Machine-learning estimates, not calculations

Within estimated r²SCAN+rVV10, the Ti2GaC(0001) [P63/mmc]/Ti(10-10) [P63/mmc] interface is found to have a W_sep of 4.19 J/m2.
Zr(0001) deposited on Mo2C(101) was studied in estimated r²SCAN+rVV10 (remark: this method has passed no lab check, and failed one on pairs that react), where its W_sep equals 4.65 J/m2.
Within estimated r²SCAN+rVV10, the MoS2(0001) [P63/mmc]/Sr2ZnN2(110) [I4/mmm] interface is found to have a W_sep of 0.5 J/m2.
Within estimated r²SCAN+rVV10, R-3c Ga2O3(10-11) on Pnma YAlO3(110) is found to have a W_sep of 2.61 J/m2.
the BaSnO3(110) [Pm-3m]/Ag2O(110) [Pn-3m] interface was studied in estimated r²SCAN+rVV10, where its W_sep equals 1.09 J/m2.
Ca(001) deposited on Li3PO4(110) was studied in estimated r²SCAN+rVV10 (remark: this method failed a lab check: a work of adhesion's change between two substrates), where its W_sep equals 0.66 J/m2.
Within estimated r²SCAN+rVV10, Pm-3m NbIr3(100) on I4/mmm NbGa3(001) is found to have a W_sep of 5.86 J/m2.
the YB2(10-10) [P6/mmm]/Bi2O2Se(103) [I4/mmm] interface was studied in estimated r²SCAN+rVV10 (remark: this method failed a lab check: work of separation), where its W_sep equals 2.15 J/m2.
Within estimated r²SCAN+rVV10, the Ni2Si(001) [Pnma]/Pd2Si(11-21) [P-62m] interface is found to have a W_sep of 3.13 J/m2.
Within estimated r²SCAN+rVV10, I-42d ZnGeP2(110) on C2/m AlNbO4(110) is found to have a W_sep of 0.69 J/m2.
the Nb(110) [Im-3m]/PtCoO2(01-12) [R-3m] interface was studied in estimated r²SCAN+rVV10, where its W_sep equals 4.09 J/m2.
Within estimated r²SCAN+rVV10, the AgLaOS(001) [P4/nmm]/SrS2(112) [I4/mcm] interface is found to have a W_sep of 1.06 J/m2.
Within estimated r²SCAN+rVV10, P-421m BaTe3(100) on Pnma BaCl2(001) is found to have a W_sep of 0.31 J/m2.
the W(100) [Im-3m]/Zr3GeO8(001) [I-42m] interface was studied in estimated r²SCAN+rVV10 (remark: this method failed a lab check: work of separation), where its W_sep equals 3.07 J/m2.
Within estimated r²SCAN+rVV10, Nb(110) on Na2O(110) (antifluorite structure) (remark: this method failed a lab check: a work of adhesion's change between two substrates) is found to have a W_sep of 1.7 J/m2.
Within estimated r²SCAN+rVV10, the Ni(100) [Fm-3m]/CoB(001) [Pnma] interface is found to have a W_sep of 4.53 J/m2.
Within estimated r²SCAN+rVV10, the TiAlN2(001) [P4/mmm] [rock salt (100)]/CuAl2(101) [I4/mcm] interface is found to have a W_sep of 1.77 J/m2.
Within estimated r²SCAN+rVV10, Pcca BiGaO3(100) on I41/amd TiO2(101) is found to have a W_sep of 1.15 J/m2.
Within estimated r²SCAN+rVV10, P21 HfZrO4(001) [ferroelectric hafnia (100)] on P-421m BaSe3(001) is found to have a W_sep of 0.63 J/m2.
the Ti3SiC2(0001) [P63/mmc]/ScGe2(010) [Cmcm] interface was studied in estimated r²SCAN+rVV10, where its W_sep equals 4.7 J/m2.
the Nb(110) [Im-3m]/CuGaSe2(101) [I-42d] interface was studied in estimated r²SCAN+rVV10 (remark: this method failed a lab check: work of separation), where its W_sep equals 2.45 J/m2.
the Ir(111) [Fm-3m]/AgInS2(110) [I-42d] interface was studied in estimated r²SCAN+rVV10 (remark: this method failed a lab check: work of separation), where its W_sep equals 1.93 J/m2.
R-3m B13C2(0001) on P63/mmc V2AlC(0001) was studied in estimated r²SCAN+rVV10, where its W_sep equals 5.52 J/m2.
the Tm(0001) [P63/mmc]/FeAl3Si2(110) [Pbcn] interface was studied in estimated r²SCAN+rVV10, where its W_sep equals 3.14 J/m2.
the ZrPtGe(101) [Pnma]/Al(110) [Fm-3m] interface was studied in estimated r²SCAN+rVV10, where its W_sep equals 2.66 J/m2.
the ThN(100) [Fm-3m]/ZnPtF6(01-12) [R-3] interface was studied in estimated r²SCAN+rVV10 (remark: this method failed a lab check: work of separation), where its W_sep equals 5.52 J/m2.
Within estimated r²SCAN+rVV10, the Ni3Sn4(001) [C2/m]/LaGa2(0001) [P6/mmm] interface is found to have a W_sep of 2.37 J/m2.
Within estimated r²SCAN+rVV10, P6/mmm TaB2(0001) on Pnnm RuAs2(010) (remark: this method failed a lab check: work of separation) is found to have a W_sep of 4.28 J/m2.
Within estimated r²SCAN+rVV10, Pt3Sn(111) deposited on CaMoO4(112) (remark: this method failed a lab check: a work of adhesion's change between two substrates) is found to have a W_sep of 0.66 J/m2.
R-3m MoB2(10-11) on I41/amd YPO4(100) was studied in estimated r²SCAN+rVV10 (remark: this method failed a lab check: work of separation), where its W_sep equals 1.22 J/m2.
Within estimated r²SCAN+rVV10, the Ni3S2(10-11) [R32]/CuAu3(111) [Pm-3m] interface is found to have a W_sep of 1.45 J/m2.
Within estimated r²SCAN+rVV10, the YSi2(001) [I41/amd]/MgMoN2(10-12) [P63/mmc] interface (remark: this method failed a lab check: work of separation) is found to have a W_sep of 2.85 J/m2.